compound & space group & system & theory & result \\
\hline
Nb2VCr3O9 & Pnnm & at 300 K & ML-r2SCAN+U & isotopically pure lattice thermal conductivity 11.9 W/(m K) \\
K3PaSe8 & I-42m & at 300 K & ML-r2SCAN+rVV10 & isotopically pure lattice thermal conductivity 0.55 W/(m K) \\
In2GeSe & I-42d & at 300 K & ML-DFT (r2SCAN) & isotopically pure lattice thermal conductivity 6.4 W/(m K) \\
BaGdAgSeS2 & Cmcm & - & ML-r2SCAN+rVV10 & mean lattice thermal conductivity with one isotope of each element at 300 K by the Boltzmann equation in r2SCAN 2.23 W/(m K) \\
SnZnSSe & P212121 & - & ML-DFT (r2SCAN) & mean lattice thermal conductivity with one isotope of each element at 300 K by the Boltzmann equation in r2SCAN 2.10 W/(m K) \\
TlScTe2 & R-3m & at 300 K & ML-r2SCAN+rVV10 & isotopically pure lattice thermal conductivity 1.34 W/(m K) \\
Si3O4 & P42/mbc & at 300 K & ML-DFT (r2SCAN) & isotopically pure lattice thermal conductivity 26.0 W/(m K) \\
NaFe6Sb3O14 & P-1 & at 300 K & ML-r2SCAN+U & isotopically pure lattice thermal conductivity 2.82 W/(m K) \\
LiAgTiF6 & P42nm & at 300 K & ML-r2SCAN+U & isotopically pure lattice thermal conductivity 1.04 W/(m K) \\
ordered Mg0.5Hg0.25Zn0.25S & I-42m & - & ML-r2SCAN+rVV10 & mean lattice thermal conductivity with one isotope of each element at 300 K by the Boltzmann equation in r2SCAN 3.9 W/(m K) \\
NbSe2Br2 & P-1 & - & ML-r2SCAN+rVV10 & mean lattice thermal conductivity with one isotope of each element at 300 K by the Boltzmann equation in r2SCAN 3.7 W/(m K) \\
Al5In5Te6Se9 & C2/c & temperature: 300 & ML-r2SCAN+rVV10 & mean lattice thermal conductivity with one isotope of each element at 300 K by the Boltzmann equation in r2SCAN 1.16 W/(m K) \\
Li2VGaFe2F10 & P312 & at 300 K & ML-r2SCAN+U & isotopically pure lattice thermal conductivity 2.82 W/(m K) \\
Y2ZrGeTe6 & Pmn21 & at 300 K & ML-r2SCAN+rVV10 & isotopically pure lattice thermal conductivity 1.20 W/(m K) \\
K7RbZrSnTe7 & Cm & at 300 K & ML-r2SCAN+rVV10 & isotopically pure lattice thermal conductivity 0.306 W/(m K) \\
Sr5ZnO6 & C2/m & - & ML-DFT (r2SCAN) & mean lattice thermal conductivity with one isotope of each element at 300 K by the Boltzmann equation in r2SCAN 1.32 W/(m K) \\